Machine-learning estimates, not calculations

When TiGe2 (111) on a HfS3 (001) substrate is calculated with ML-r2SCAN+rVV10 (remark: this method failed a lab check: work of separation), the work per unit area to separate the interface into two free surfaces is 0.31 J m⁻².
When Pm-3m Ni3Si(100) on P-3m1 La2O2S(0001) is calculated with ML-r2SCAN+rVV10 (remark: this method failed a lab check: work of separation), the work per unit area to separate the interface into two free surfaces is 1.64 J m⁻².
When Cd(0001) on NiSi2(111) (fluorite structure) is calculated with ML-r2SCAN+rVV10 (remark: this method has passed no lab check, and failed one on pairs that react), the reversible work per unit area to separate the interface into two free surfaces is 1.29 J m⁻².
When I41/amd Mo2N(101) on P21212 Pd7Se4(010) is calculated with ML-r2SCAN+rVV10, the work per unit area to separate the interface into two free surfaces is 3.98 J m⁻².
When TiSi (210) with a Na (110) overlayer is calculated with ML-r2SCAN+rVV10 (remark: this method has passed no lab check, and failed one on pairs that react), the reversible work per unit area to separate the interface into two free surfaces is 1.11 J m⁻².
We ran ML-r2SCAN+rVV10 on Ag2O3 (010) on a Ca2ZnN2 (001) substrate and found that its work per unit area to separate the interface into two free surfaces is 4.15 J m⁻².
When P-4m2 AlGaAs2(100) [zincblende (110)] on P4/nmm CaHBr(001) is calculated with ML-r2SCAN+rVV10, the work per unit area to separate the interface into two free surfaces is 0.22 J m⁻².
We ran ML-r2SCAN+rVV10 on Cr3C2 (001) on a W2B (001) substrate and found that its work per unit area to separate the interface into two free surfaces is 6.48 J m⁻².
We ran ML-r2SCAN+rVV10 on Pm-3m MgPd(111) on R-3m RbHoS2(0001) (remark: this method failed a lab check: work of separation) and found that its work per unit area to separate the interface into two free surfaces is 0.43 J m⁻².
We ran ML-r2SCAN+rVV10 on LiPd (10-10) on a Si (100) substrate (remark: this method failed a lab check: work of separation) and found that its work per unit area to separate the interface into two free surfaces is 3.12 J m⁻².
When Fddd TiGe2(010) on P-3m1 SrMg2Bi2(0001) is calculated with ML-r2SCAN+rVV10 (remark: this method failed a lab check: work of separation), the work per unit area to separate the interface into two free surfaces is 1.22 J m⁻².
We ran ML-r2SCAN+rVV10 on PdP2O6 (010) on a NdOCl (001) substrate and found that its work per unit area to separate the interface into two free surfaces is 0.5 J m⁻².
We ran ML-r2SCAN+rVV10 on Fe3O4 (100) on a Ba2In2O5 (100) substrate (remark: this method failed a lab check: work of separation) and found that its work per unit area to separate the interface into two free surfaces is 2.37 J m⁻².
We ran ML-r2SCAN+rVV10 on ZrSi2 (010) on a LaSeF (10-10) substrate (remark: this method failed a lab check: work of separation) and found that its work per unit area to separate the interface into two free surfaces is 0.97 J m⁻².
We ran ML-r2SCAN+rVV10 on Pm-3m FeCo(110) on Cmcm ScGe2(021) and found that its work per unit area to separate the interface into two free surfaces is 3.08 J m⁻².
We ran ML-r2SCAN+rVV10 on AlNbO4 (001) on a ZrSe3 (101) substrate and found that its work per unit area to separate the interface into two free surfaces is 0.29 J m⁻².
We ran ML-r2SCAN+rVV10 on I4/mmm WSi2(001) on P2/c GdTaO4(010) (remark: this method failed a lab check: work of separation) and found that its work per unit area to separate the interface into two free surfaces is 1.54 J m⁻².
We ran ML-r2SCAN+rVV10 on Fm-3m LaTe(100) on Pm-3m SrTiO3(100) (remark: this method failed a lab check: work of separation) and found that its work per unit area to separate the interface into two free surfaces is 1.24 J m⁻².
When F-43m AlAs(110) on R-3 CaSnO3(01-12) is calculated with ML-r2SCAN+rVV10, the work per unit area to separate the interface into two free surfaces is 1.64 J m⁻².
We ran ML-r2SCAN+rVV10 on MgB2 (10-11) on a tetragonal PbTiO3 (210) substrate (remark: this method failed a lab check: work of separation) and found that its work per unit area to separate the interface into two free surfaces is 1.93 J m⁻².
We ran ML-r2SCAN+rVV10 on Nb4N5 (001) on a LaBi (100) substrate and found that its work per unit area to separate the interface into two free surfaces is 1.61 J m⁻².
We ran ML-r2SCAN+rVV10 on Fm-3m ScB12(100) on Pnma CaMnO3(010) (remark: this method failed a lab check: work of separation) and found that its work per unit area to separate the interface into two free surfaces is 3.32 J m⁻².
When ZnSnF6 (01-12) on a Ba3P2O8 (0001) substrate is calculated with ML-r2SCAN+rVV10, the work per unit area to separate the interface into two free surfaces is 0.32 J m⁻².
We ran ML-r2SCAN+rVV10 on ZrTe (10-10) on a La2TiO5 (001) substrate (remark: this method failed a lab check: work of separation) and found that its work per unit area to separate the interface into two free surfaces is 0.49 J m⁻².
We ran ML-r2SCAN+rVV10 on Ca3VN3 (010) on a ZnTiO3 (0001) substrate and found that its work per unit area to separate the interface into two free surfaces is 2.04 J m⁻².
We ran ML-r2SCAN+rVV10 on Sr (10-10) on a SrCuAs (0001) substrate (remark: this method failed a lab check: work of separation) and found that its work per unit area to separate the interface into two free surfaces is 1.25 J m⁻².
We ran ML-r2SCAN+rVV10 on ZnGeN2 (100) on a KMgF3 (100) substrate and found that its work per unit area to separate the interface into two free surfaces is 0.87 J m⁻².
We ran ML-r2SCAN+rVV10 on Pt2B (10-10) on a SrHg (100) substrate and found that its work per unit area to separate the interface into two free surfaces is 2.64 J m⁻².
When YNi2 (111) on a MgB4 (100) substrate is calculated with ML-r2SCAN+rVV10 (remark: this method failed a lab check: work of separation), the work per unit area to separate the interface into two free surfaces is 3.2 J m⁻².
We ran ML-r2SCAN+rVV10 on Cr3Si (111) on a TaP (101) substrate and found that its work per unit area to separate the interface into two free surfaces is 4.37 J m⁻².
When C54-type TiSi2 (001) with a Re (0001) overlayer is calculated with ML-r2SCAN+rVV10 (remark: this method has passed no lab check, and failed one on pairs that react), the reversible work per unit area to separate the interface into two free surfaces is 4.31 J m⁻².
When ZrC (100) on a SrSb2O6 (10-12) substrate is calculated with ML-r2SCAN+rVV10 (remark: this method failed a lab check: work of separation), the work per unit area to separate the interface into two free surfaces is 1.57 J m⁻².